ML estimates for possibly hypothetical materials (not first-principles results)

a La₅Si₃ contact on α-Ga₂O₃(0001) was studied in ML-r2SCAN with HSE06 band edges (remark: this method failed a lab check), where its electron barrier equals -0.01 eV. Within ML-r2SCAN with HSE06 band edges, a ScPd₂Ga contact on AlN(0001) (remark: this method failed a lab check) is found to have an electron barrier of 2.84 eV.